Q: What does ML-r2SCAN+rVV10 give for Sr3NBr3 (space group C2/m, no. 12)?
A: The VB1–VB2 splitting is 0.01 eV.

Q: What does ML-r2SCAN+rVV10 give for Cs2RbK2MnSb2 (space group R-3m)?
A: The VB1–VB2 splitting is 0.01 eV.

Q: What does ML-r2SCAN+rVV10 give for YVSe4 (space group P-1)?
A: The VB1–VB2 splitting is 0.06 eV.

Task: estimate the ML-r2SCAN result for KNd(SeO4)2 (space group P-1).
Answer: VB1–VB2 splitting 0.01 eV

Q: What does ML-r2SCAN give for PdRaO3 (space group Cmcm, no. 63)?
A: The VB1–VB2 splitting is 0.05 eV.

Q: What does ML-r2SCAN+rVV10 give for NiCsPS4 (space group I4/mcm, no. 140)?
A: The VB1–VB2 splitting is 0.07 eV.

Q: What does ML-r2SCAN+rVV10 give for In2HgSe2S2 (space group P1, no. 1)?
A: The VB1–VB2 splitting is 0.03 eV.

Q: What does ML-r2SCAN give for MoLaN3 (space group Ama2, no. 40)?
A: The VB1–VB2 splitting is 0.32 eV.

Task: estimate the ML-r2SCAN+rVV10 result for Ba6BiScB6O18 (space group R-3, no. 148).
Answer: VB1–VB2 splitting 0.30 eV

Task: estimate the ML-r2SCAN result for Ta2Sr4O9 (space group C2/c, no. 15).
Answer: VB1–VB2 splitting 0.00 eV

Task: estimate the ML-r2SCAN+rVV10 result for Ga2ZnF2I6 (space group P-3, no. 147).
Answer: VB1–VB2 splitting 0.01 eV

Task: estimate the ML-r2SCAN+rVV10 result for C13H15ClN2O4 (space group P-1, no. 2).
Answer: VB1–VB2 splitting 0.08 eV